{"compound": "zinc germanium diarsenide", "space_group": "I-42d", "system": "substitutional O impurity at the As site, under the most favorable growth conditions for the defect", "method": "ML-r²SCAN with HSE06 band edges", "remark": "further charges may be stable", "formation energy with the Fermi level at midgap [eV]": 1.9}
{"compound": "Be6Ga5N20P5Zn4", "space_group": "C2/c", "method": "ML-HSE", "estimated band gap [eV]": 4.5}
{"compound": "B3CoP4", "space_group": "Pm", "method": "ML-r²SCAN", "compression modulus [GPa]": 171}
{"compound": "thallium yttrium uranium selenide (Tl2YUSe4)", "space_group": "P2/m", "method": "ML-HSE", "estimated band gap [eV]": 1.0}
{"compound": "silicon ditelluride", "space_group": "P6_1", "system": "(10-10) facet", "method": "ML-r²SCAN", "E_vac − E_VBM [eV]": 5.3}
{"compound": "Sb2Se", "space_group": "Cmcm", "method": "ML-HSE", "estimated band gap [eV]": 0.0}
{"compound": "amorphous Ti75Mo20Al5 oxynitride with 62% N", "method": "ML-r²SCAN with HSE06's shift", "remark": "a learned potential made the glass; this method failed a lab check", "estimated optical gap E_opt from Tauc extrapolation [eV]": 2.8}
{"compound": "MgAs2", "space_group": "I4122", "system": "Ge on As's site", "method": "ML-DD-RSH-CAM", "remark": "further charges may be stable", "(-1/0) CTL above the VBM [eV]": 0.7}
{"compound": "Ga0.4375Al0.5625Sb/CdTe heterostructure on GaAs(001)", "method": "ML-HSE06 with spin–orbit coupling", "remark": "this method failed a lab check", "conduction band discontinuity ΔE_c (positive if higher in CdTe) [eV]": -0.3}
{"compound": "InSb0.0625As0.9375/In0.6875Ga0.3125As0.4375Sb0.5625 heterostructure on GaSb(001)", "method": "ML-HSE06 with spin–orbit coupling", "remark": "this method failed a lab check", "valence band discontinuity ΔE_v (positive if higher in InAs0.9375Sb0.0625) [eV]": -0.4}
{"compound": "Ti3TaVO11", "space_group": "P21/m", "method": "ML-r²SCAN+rVV10", "formation energy [eV atom⁻¹]": -3.1}
{"compound": "Sr2Ag3In intermetallic", "space_group": "Cm", "system": "(001) facet", "method": "ML-r²SCAN+rVV10", "vacuum work function [eV]": 2.8}
{"compound": "amorphous Zn oxynitride with 80% N", "method": "ML-r²SCAN", "remark": "a learned potential made the glass", "DC dielectric constant": 15}
{"compound": "RuAl(100) (Pm-3m) grown on Ir2Si(100) (Pnma)", "method": "ML-r²SCAN+rVV10", "remark": "this method failed a lab check", "work of separation per unit area [J/m²]": 6.1}
{"compound": "BaTiO3/KNb0.75Sb0.25O3 on SrZrO3(001)", "method": "an ML model of a dielectric-dependent hybrid with spin–orbit coupling", "remark": "this method failed a lab check", "conduction band discontinuity ΔE_c (positive if higher in KNb0.75Sb0.25O3) [eV]": -0.3}
{"compound": "lanthanum tin oxide (La2Sn2O5)", "space_group": "P2_1/m", "method": "ML-r²SCAN+rVV10", "compression modulus [GPa]": 57}
{"compound": "glassy La–Al–Si–Hf–O (18.8 at.% La, 6.8 at.% Al, 6 at.% Si, 6 at.% Hf and 62.4 at.% O)", "method": "ML-r²SCAN with HSE06's shift", "remark": "a learned potential made the glass; this method failed a lab check", "estimated optical gap E_opt from Tauc extrapolation [eV]": 5.7}
{"compound": "cadmium lead selenide (Cd3PbSe4)", "space_group": "Cmcm", "method": "ML-r²SCAN", "ε_∞ (r2SCAN)": 9}
{"compound": "IO3PrRa", "space_group": "Pnma", "system": "(010) facet, from the bulk band edges", "method": "ML-r²SCAN", "remark": "4f levels left out", "E_vac − E_VBM [eV]": 5.6}
{"compound": "amorphous Fe64P16Cu13Si7", "method": "ML-r²SCAN", "remark": "a learned potential made the glass", "E_form [eV atom⁻¹]": -0.1}
{"compound": "crystalline Hf3TaN4 on amorphous HfO2", "method": "ML-r²SCAN", "remark": "a learned potential made the glass", "unrelaxed work of adhesion [J/m²]": 1.4}
{"compound": "ScTaO4", "space_group": "Fd-3", "method": "ML-r²SCAN", "static dielectric constant": 40}
{"compound": "amorphous SiO2/HfO2 with an oxide layer of 50% Al and 50% V", "method": "ML-r²SCAN", "remark": "a learned potential made the glass; this method failed a lab check; the HfO2 is largely crystalline", "V_th shift [V]": 0.03}
{"compound": "Sc5AlSn3 intermetallic", "space_group": "P6_3/mcm", "method": "ML-r²SCAN", "plasma frequency [eV]": 2.4}